Predictions of a model fitted to DFT (not calculations):

ML-HSE06 hybrid DFT gives a beryllium atom occupying a silicon lattice site (BeSi) in β-SiB$_{3}$ (remark: further charges may be stable) a transition level above valence band (0/-1) of 0.92 eV.
ML-r2SCAN+rVV10 with HSE06 band edges predicts that Sb on Te's site in Bi2O2(TeO3) (space group Aem2) (remark: further charges may be stable) has a transition level above valence band (0/-1) of 1.03 eV.
ML-DD-RSH-CAM gives Li on Zn's site in Zn2SiO4 (space group Pnma) (remark: further charges may be stable) a transition level above valence band (0/-1) of 2.50 eV.
ML-r2SCAN with HSE06 band edges predicts that interstitial H in La3Mo4O16F (space group P-1) (remark: further charges may be stable) has a transition level above valence band (0/-1) of 4.62 eV.